{"compound": "Ba₄As₂O (101) covered by CaMg₂Sb₂ (0001)", "method": "ML-r2SCAN+rVV10 with HSE06 band edges", "valence offset (film less substrate) [eV]": 0.42}
{"compound": "potassium orthovanadate (K₃VO₄)", "space_group": "P2₁3, #198", "method": "ML-r2SCAN meta-GGA", "estimated band gap [eV]": 4.51}
{"compound": "amorphous Sr78Si22 oxide", "method": "ML-r2SCAN meta-GGA", "remark": "a learned potential made the glass", "formation energy [eV/atom]": -3.07}
{"compound": "amorphous Zn56In34Ga10 oxide", "method": "ML-r2SCAN+rVV10", "remark": "a learned potential made the glass", "formation energy [eV/atom]": -1.67}